{"formula": "Cu2Sn17B7Pt7", "sg": "C2221", "xc": "ML-r2SCAN", "predicted band-gap energy [eV]": 0.00}
{"formula": "Cu2CdSiTe2Se2", "sg": "C2", "case": "Te vacancy", "xc": "ML-r2SCAN+rVV10 with HSE06 band edges", "remark": "further charges may be stable", "E(0/-) - E_VBM [eV]": 1.03}
{"formula": "body-centered cubic W", "case": "dilute Ti solute", "xc": "ML-r2SCAN", "solution energy relative to the elemental solute [eV]": -0.75}
{"formula": "tantalum niobium nickel oxide Ta4Nb2Ni3O18", "sg": "C2/m", "xc": "ML-HSE06, on the structure from r2SCAN+U", "ion-clamped dielectric constant": 4.83}
{"formula": "film of SiC(110) (F-43m) on Ba3TiS5(001) (I4/mcm), fit 2", "xc": "ML-r2SCAN+rVV10 with HSE06 band edges", "valence-band edge of SiC above that of Ba3TiS5 [eV]": -0.51}
{"formula": "intermetallic RuRh2", "sg": "Pnma", "case": "(001) facet", "xc": "ML-RPBE", "H adsorption energy (RPBE) [eV]": -0.41}
{"formula": "AgNbO3/SrZrO3 on BaHf0.25Ti0.75O3(001)", "xc": "an ML model of a dielectric-dependent hybrid + SOC", "remark": "this method failed a lab check", "valence-band edge of AgNbO3 above that of SrZrO3 [eV]": 1.25}
{"formula": "AgTa0.75Nb0.25O3/PbTi0.25Ge0.75O3 on LSAT(001)", "xc": "an ML model of a dielectric-dependent hybrid + SOC", "remark": "this method failed a lab check", "valence-band edge of AgTa0.75Nb0.25O3 above that of PbTi0.25Ge0.75O3 [eV]": -0.10}